Machine-learning estimates, not calculations

Compound	Theory	Work of interfacial separation [J m⁻²]
Bi2GeTe4(0001) with a hexagonal cadmium sulfide (0001)A overlayer	ML-r²SCAN+rVV10	0.3
Fd-3m LaNi2(100) on I4/mmm Pa(110)	ML-r²SCAN+rVV10	3.5